Learned estimates of DFT results for materials that may not exist (not simulated directly)

Formula & Space group & Case & Method & Remark & Result \\
\hline
BL PdSeO₃ & - & - & ML-r²SCAN+rVV10 & this method failed a lab check & work of separation 0.408 J/m² \\
P63/mmc Ti2GaN(0001) on P212121 KAs(001) & - & - & ML-r²SCAN+rVV10 with HSE06 band edges & this method failed a lab check & electron barrier 0.98 eV \\
HCdScPtO6 & P21 & (001) surface & ML-r2SCAN & - & surface energy 1.00 J/m2 \\
interface between AlLuO₃ and Ga₂AsP & - & - & ML-r²SCAN with hybrid band edges & a learned potential made the glass; this method failed a lab check & electron barrier 1.76 eV \\